These calculated values have been blurred a little, so none is exact

diamond cubic Si, pair made of a substitutional germanium atom and a substitutional phosphorus atom; approximate DFT-HSE06; pairing energy (positive if bound) for neutral defects: 0.52 eV
La2O3 in P-3m1, no. 164, interstitial phosphorus diffusion, hexagonal, q=+5; approximate DFT-r2SCAN (remark: The lowest form's or the saddle's largest moves, in the smaller cell and then in HSE06, add up to over 0.8 Å, so HSE06's value is less sure); migration barrier in the (0 0 1) plane: 2.76 eV
N2OSi2 in Cmc21, no. 36, interstitial arsenic diffusion, orthorhombic, q=+1; approximate DFT-r2SCAN (remark: At the highest saddle the closed shell isn't the lowest electronic state; If the spin changes on the way, to 2 unpaired electrons, the barrier in r2SCAN could be as low as 0.53 eV; If the spin changes on the way, to 2 unpaired electrons, the barrier in HSE06 could be as low as 0.58 eV); energy barrier for migration along [0 0 1]: 1.14 eV
sapphire (Al2O3), pair made of oxygen-site nitrogen and interstitial hydrogen; approximate DFT-HSE06; pairing energy (positive if bound) for N_O⁻¹ + H_i⁻¹ → (N_O–H_i)⁻²: 0.15 eV
GaSb in F-43m, no. 216, interstitial phosphorus diffusion, zinc-blende, q=-1; approximate DFT-r2SCAN (remark: The final single points moved r2SCAN's barrier by +0.25 eV, so it depends on the k-points, or on which electronic state a run finds); migration barrier for 3D diffusion: 1.41 eV
HfO2 in Pca21, no. 29, interstitial helium diffusion, polar orthorhombic, q=0; approximate DFT-r2SCAN; energy barrier for migration along [0 0 1]: 1.97 eV
rhombohedral AlLaO3 in R-3c, no. 167, pair made of aluminum-site hafnium and an aluminum vacancy; approximate DFT-HSE06; pairing energy (positive if bound) for neutral defects: 3.53 eV
YF3 in Pnma, Ga migration by the interstitial mechanism, orthorhombic, charge +1; approximate DFT-HSE06; energy barrier for migration along [0 1 0]: 0.27 eV